Neural-network predictions for real and hypothetical materials (not first-principles results).

Crystal; Space group; Method; ω_p [eV]
Ti6PdSb; Pm-3; ML-DFT (r2SCAN); 2.25
Sn4Ni15Fe2Al12La6; Fmmm, no. 69; ML-DFT (r2SCAN); 2.20
Sn2Ga12Zn2SrGe2; P21/m, no. 11; ML-DFT (r2SCAN); 4.19
TaGe9; Cmmm, no. 65; ML-DFT (r2SCAN); 3.51
Cr14V8MnN2; Pmmn, no. 59; ML-DFT (r2SCAN); 2.53
YNi4Ta8; I4/mmm; ML-DFT (r2SCAN); 2.93
ReHf3; Immm, no. 71; ML-DFT (r2SCAN); 4.25
W9Mo3Zn9Nb3Ta8; Pmm2, no. 25; ML-DFT (r2SCAN); 3.20